{"compound": "triclinic Zn3Cd6AsP2I6Cl3", "space_group": "P-1, No. 2", "method": "ML-r2SCAN+rVV10", "effective hole mass [m₀]": 1.2}
{"compound": "monoclinic zirconium(II) iodide (ZrI2)", "space_group": "P21/m, No. 11", "system": "V_Zr defect", "method": "ML-r2SCAN+rVV10 with HSE06 band edges", "remark": "further charges may be stable", "(0/−) CTL above the VBM [eV]": 0.4}
{"compound": "monoclinic Ra2TaP4Pd6", "space_group": "C2/m, No. 12", "system": "(001) facet", "method": "ML-r2SCAN", "surface energy [J m-2]": 0.6}
{"compound": "amorphous Zn0.61Ge0.21Mg0.18Ox", "method": "ML-r2SCAN+rVV10", "remark": "a learned potential made the glass", "energy of formation from the elements [eV/atom]": -1.8}
{"compound": "Nb3P2Te2", "space_group": "P-3m1", "method": "ML-r2SCAN+rVV10", "estimated E_gap [eV]": 0.0}
{"compound": "In3Ti/ZrO2 interface", "method": "ML-r2SCAN", "remark": "a learned potential made the glass; this method failed a lab check", "EWF [eV]": 3.9}
{"compound": "amorphous Si67Al23Sc10 oxide", "method": "ML-r2SCAN", "remark": "a learned potential made the glass", "estimated E_gap (incl. tail states) [eV]": 4.4}
{"compound": "cubic La3Sc5O12", "space_group": "Ia-3d, No. 230", "method": "ML-r2SCAN+U", "bulk elastic modulus [GPa]": 135}